crystal & functional & remark & energy of formation (E$_{form}$) [eV/atom] \\
\hline
amorphous aluminum germanium oxynitride (Ge/(Al+Ge) = 0.41, N/(N+O) = 0.09) & ML-DFT (r2SCAN) & a learned potential made the glass & -2.5 \\
amorphous Si63Ta37 oxynitride with 11% N & ML-DFT (r2SCAN) & a learned potential made the glass & -2.7 \\
a-S$_{0.35}$Ga$_{0.31}$Se$_{0.29}$Sb$_{0.05}$ & ML-r2SCAN+D3 & a learned potential made the glass & -0.5 \\
amorphous scandium yttrium oxynitride (Y/(Sc+Y) = 0.16, N/(N+O) = 0.34) & ML-DFT (r2SCAN) & a learned potential made the glass & -2.7 \\
a-Ge$_{0.43}$Al$_{0.44}$Ta$_{0.13}$O$_{1.85}$ & ML-DFT (r2SCAN) & a learned potential made the glass & -2.6 \\
a-Se$_{0.54}$Sb$_{0.34}$S$_{0.07}$Si$_{0.05}$ & ML-r2SCAN+D3 & a learned potential made the glass & -0.2 \\
amorphous S41Si59 & ML-r2SCAN+D3 & a learned potential made the glass & -0.4 \\
a-Te$_{0.66}$Si$_{0.34}$ & ML-r2SCAN+D3 & a learned potential made the glass & 0.0 \\